Within ML-r2SCAN, the (1 0 3) tetragonal FPd3Cu5 surface (P4/nmm, no. 129) is found to have a work function of 4.86 eV.

Within ML-r2SCAN, the (01-12) rhombohedral Pt4AsTe3 surface (R-3m, no. 166) is found to have a work function of 4.75 eV.

Within ML-r2SCAN, the (1 1 0) tetragonal barium rhodium arsenide BaRh2As2 surface (P4/mmm, no. 123) is found to have a work function of 3.32 eV.

Within ML-PBEsol, the (01-15) surface of BaPdCa2 (R-3m) is found to have a work function of 2.58 eV.

The (001) surface of TlGe2P4 (I-42m) was studied in ML-PBEsol, where its work function equals 4.51 eV.

Within ML-r2SCAN, the (010) surface of Mg5Sc5Sn2Ir8 (P-1) is found to have a work function of 3.87 eV.

Within ML-r2SCAN, the (0 1 0) orthorhombic intermetallic La2CoIr surface (Amm2, no. 38) is found to have a work function of 2.56 eV.

Within ML-r2SCAN, the (111) surface of BiRhO4 (C2/c) is found to have a work function of 5.85 eV.